At the ML-r²SCAN+rVV10 level, GaTeI (space group Pnnm) shows a mean electron effective mass of 0.49 electron masses. According to ML-DFT-r2SCAN, FrSr5LaC2O10 (space group P-1, no. 2) has a mean electron effective mass of 1.03 electron masses. At the ML-DFT-r2SCAN level, MgTa2Pd9 (space group I4/mmm, no. 139) shows a formation energy of -0.52 eV per atom. According to ML-HSE06+SOC, the junction between In0.3125Al0.125Ga0.5625N and InxAl1−xN (x = 0.1875) (substrate: GaN(0001)) (remark: this method failed a lab check) has an electron barrier from the first layer into the second of 1.02 eV. At the ML-r²SCAN+rVV10 with HSE06 band edges level, the orthorhombic perovskite-type NaTaO3(001)–CuAu(101) interface shows an electron barrier of 0.45 eV. According to ML-r²SCAN with HSE06 band edges, Ti2Pd/ZnO(10-10) (remark: this method failed a lab check) has an electron barrier of -0.28 eV. According to ML-r²SCAN+rVV10, C2/c Cu6Sn5(110) on P63/mmc InGaO3(11-20) (remark: this method failed a lab check) has a work of separation of 1.41 J/m². According to ML-DFT-r2SCAN, MgSr2AlO4F (space group Pm, no. 6) (at 300 K) has an isotopically pure lattice thermal conductivity of 2.47 W/(m K).